Output of a DFT surrogate for materials that may not exist

With an ML model of a learned potential, we obtain for melt-quenched amorphous Sb₃₇Si₂₃Ge₂₀S₂₀ a density (d) of 4.43 g/cc.